# Output of a DFT surrogate (not simulated directly)

formula & space group & system & method & VBM depth below vacuum [eV] \\
\hline
Sr₂C₃ (strontium carbide) & C2/m, monoclinic & (100) surface plane & ML-r2SCAN+rVV10 & 2.70 \\
RbBaUBr₆ (rubidium barium uranium bromide) & P3̄1c, trigonal & (21̄1̄4) surface plane & ML-r2SCAN meta-GGA & 4.09 \\
Ag₂InCrAlTiS₆ & Amm2, orthorhombic & (100) surface plane & ML-r2SCAN+rVV10 & 4.88 \\
BiGeO3 & P2/c & (101) surface & ML-r2SCAN meta-GGA & 5.32 \\
KAgYCl₅ (potassium silver yttrium chloride) & C2/c, monoclinic & (110) surface plane & ML-r2SCAN meta-GGA & 6.68 \\
P₂S₃ & P2₁/c, monoclinic & (010) surface plane & ML-r2SCAN+rVV10 & 6.18 \\
K₃Cu₃P₂ (potassium copper phosphide) & R3̄m, rhombohedral & (0001) surface plane & ML-r2SCAN meta-GGA & 1.99 \\
ZnAl3SnP5 & P1 & (01-1) surface & ML-r2SCAN meta-GGA & 5.70 \\
CuAlS2 & I-42d & (110) surface & ML-r2SCAN+rVV10 & 5.70 \\
Sr3Sc2Ge3O12 & Ia-3d & (110) surface & ML-r2SCAN meta-GGA & 5.30 \\
BeSnAs₂ (beryllium tin arsenide) & I4̄2d, tetragonal & (213) surface plane & ML-r2SCAN meta-GGA & 5.17 \\
C26H38N2 & P-1 & (10-1) surface & ML-r2SCAN meta-GGA & 4.75 \\
Sr₂Ca₂SnTe₂ (strontium calcium tin telluride) & Fdd2, orthorhombic & (130) surface plane & ML-r2SCAN+rVV10 & 3.38 \\
Li₄MgZr₃N₆ (lithium magnesium zirconium nitride) & Cm, monoclinic & (100) surface plane & ML-r2SCAN meta-GGA & 3.44 \\
YAs₃S₆ & Pmn2₁, orthorhombic & (010) surface plane & ML-r2SCAN meta-GGA & 6.11 \\
Tl₂CaNpS₄ (thallium calcium neptunium sulfide) & P2/m, monoclinic & (101̄) surface plane & ML-r2SCAN meta-GGA & 4.69 \\